rhombohedral nickel orthovanadate in R-3m; ML-r2SCAN (remark: without LO-TO splitting); top zone-centre optical mode 878 cm^-1
tetragonal BaAg2TiS4 in I-4; ML-r2SCAN (remark: without LO-TO splitting); top zone-centre optical mode 403 cm^-1
β-NiB4O7; ML-r2SCAN+U (remark: without LO-TO splitting); top zone-centre optical mode 1210 cm^-1
Sr4CrTaO8 in Cmmm; ML-r2SCAN+U (remark: without LO-TO splitting); top zone-centre optical mode 843 cm^-1
triclinic Rh4MgW2O12 in P-1; ML-r2SCAN+U (remark: without LO-TO splitting); top zone-centre optical mode 790 cm^-1
K2ThSeO6 in Fm-3m; ML-r2SCAN (remark: without LO-TO splitting); top zone-centre optical mode 773 cm^-1
H14C9Br6N2O5 in P3; ML-r2SCAN (remark: without LO-TO splitting); top zone-centre optical mode 3540 cm^-1
rhombohedral AgBiFeVO6 in R3; ML-r2SCAN+U (remark: without LO-TO splitting); top zone-centre optical mode 800 cm^-1
orthorhombic strontium bismuth tantalum oxide in Cmc2_1; ML-r2SCAN (remark: without LO-TO splitting); top zone-centre optical mode 928 cm^-1
triclinic La4Cu6MnS10 in P-1; ML-r2SCAN (remark: without LO-TO splitting); top zone-centre optical mode 335 cm^-1
orthorhombic Ni8GeAs14RuO47 in Ama2; ML-r2SCAN+U (remark: without LO-TO splitting); top zone-centre optical mode 907 cm^-1
triclinic KTa2F12 in P-1; ML-r2SCAN+rVV10 (remark: without LO-TO splitting); top zone-centre optical mode 719 cm^-1
hexagonal CaGa2P2 in P6_3/mmc; ML-r2SCAN (remark: without LO-TO splitting); top zone-centre optical mode 340 cm^-1
rhombohedral caesium nitrate in R-3c; ML-r2SCAN (remark: without LO-TO splitting); top zone-centre optical mode 1380 cm^-1
monoclinic Co2NiMoAs4O14 in P2/m; ML-r2SCAN+U (remark: without LO-TO splitting); top zone-centre optical mode 933 cm^-1
rhombohedral MgGe(BO3)2 in R-3; ML-r2SCAN (remark: without LO-TO splitting); top zone-centre optical mode 1261 cm^-1